Machine-learning estimates for known or invented materials.

We ran ML-r2SCAN+rVV10 on Al6 S1 Se6 Te2 in Pm and found that its incompressibility is 30.5 GPa.